Estimates from a network trained on simulations for possibly hypothetical materials (not calculations)

ML-r²SCAN with HSE06 band edges gives Ti4P3 on InGaAs2(001) (remark: this method failed a lab check) a Schottky barrier Φ<sub>n</sub> of -0.02 eV.
ML-r²SCAN with HSE06 band edges predicts that RuSb on ZnO(10-10) (remark: this method failed a lab check) has a Schottky barrier Φ<sub>n</sub> of 0.18 eV.
ML-r²SCAN with HSE06 band edges gives the AlGaN<sub>2</sub>(10-10)/Ti<sub>3</sub>SiC<sub>2</sub> interface (remark: this method failed a lab check) a Schottky barrier Φ<sub>n</sub> of 1.57 eV.
ML-r²SCAN with HSE06 band edges gives the β-Ga<sub>2</sub>O<sub>3</sub>(100)/Ti<sub>3</sub>Rh<sub>5</sub> interface (remark: this method failed a lab check) a Schottky barrier Φ<sub>n</sub> of 0.39 eV.
ML-r²SCAN with HSE06 band edges predicts that the ZnO(10-10)/Ir interface (remark: this method failed a lab check) has a Schottky barrier Φ<sub>n</sub> of 0.41 eV.
ML-r²SCAN with HSE06 band edges predicts that the β-Ga<sub>2</sub>O<sub>3</sub>(001)/Nb<sub>2</sub>Se interface (remark: this method failed a lab check) has a Schottky barrier Φ<sub>n</sub> of 0.10 eV.
ML-r²SCAN with HSE06 band edges predicts that the CdTe(001)/ZrPt<sub>3</sub> interface (remark: this method failed a lab check) has a Schottky barrier Φ<sub>n</sub> of 0.53 eV.
ML-r²SCAN with HSE06 band edges gives the Si(100)/TaPt<sub>3</sub> interface, with Hf segregation (remark: this method failed a lab check) a Schottky barrier Φ<sub>n</sub> of 0.55 eV.
ML-r²SCAN with HSE06 band edges gives the AlGaSb<sub>2</sub>(001)/HfNi<sub>2</sub>Ga interface (remark: this method failed a lab check) a Schottky barrier Φ<sub>n</sub> of 0.42 eV.
ML-r²SCAN with HSE06 band edges gives the BAs(001)/Nb<sub>3</sub>Rh interface (remark: this method failed a lab check) a Schottky barrier Φ<sub>n</sub> of 1.18 eV.
ML-r²SCAN with HSE06 band edges gives the H-terminated diamond(100)/Ti<sub>3</sub>Ga interface (remark: this method failed a lab check) a Schottky barrier Φ<sub>n</sub> of 4.83 eV.
ML-r²SCAN with HSE06 band edges gives the GaN(000-1)/LuSi interface (remark: this method failed a lab check) a Schottky barrier Φ<sub>n</sub> of 0.65 eV.
ML-r²SCAN with HSE06 band edges predicts that HfRu on AlGaSb2(001) (remark: this method failed a lab check) has a Schottky barrier Φ<sub>n</sub> of 0.51 eV.
ML-r²SCAN with HSE06 band edges predicts that VNi2Ga on Ga2AsP(001) (remark: this method failed a lab check) has a Schottky barrier Φ<sub>n</sub> of 0.96 eV.
ML-r²SCAN with HSE06 band edges gives Ni3Sb on AlGaN2(000-1) (remark: this method failed a lab check) a Schottky barrier Φ<sub>n</sub> of 2.47 eV.
ML-r²SCAN with HSE06 band edges gives OsO2 on In2AsP(001) (remark: this method failed a lab check) a Schottky barrier Φ<sub>n</sub> of -0.02 eV.
ML-r²SCAN with HSE06 band edges gives the diamond(111)/ZrMo<sub>2</sub> interface (remark: this method failed a lab check) a Schottky barrier Φ<sub>n</sub> of 4.13 eV.
ML-r²SCAN with HSE06 band edges gives the InGaAs<sub>2</sub>(001)/Pd<sub>3</sub>Sn interface (remark: this method failed a lab check) a Schottky barrier Φ<sub>n</sub> of 0.03 eV.
ML-r²SCAN with HSE06 band edges predicts that the 3C-SiC(100)/MgCu<sub>2</sub> interface (remark: this method failed a lab check) has a Schottky barrier Φ<sub>n</sub> of 0.53 eV.
ML-r²SCAN with HSE06 band edges gives the GaN(000-1)/ScRh interface (remark: this method failed a lab check) a Schottky barrier Φ<sub>n</sub> of 0.79 eV.
ML-r²SCAN with HSE06 band edges predicts that Sc2Pt on SiGe(001) (remark: this method failed a lab check) has a Schottky barrier Φ<sub>n</sub> of 0.30 eV.
ML-r²SCAN with HSE06 band edges predicts that the c-BN(001)/Pt<sub>3</sub>Zn interface (remark: this method failed a lab check) has a Schottky barrier Φ<sub>n</sub> of 3.57 eV.
ML-r²SCAN with HSE06 band edges predicts that the Si(110)/NbN interface (remark: this method failed a lab check) has a Schottky barrier Φ<sub>n</sub> of 0.48 eV.
ML-r²SCAN with HSE06 band edges gives the GaN(0001)/PdGa interface (remark: this method failed a lab check) a Schottky barrier Φ<sub>n</sub> of 1.16 eV.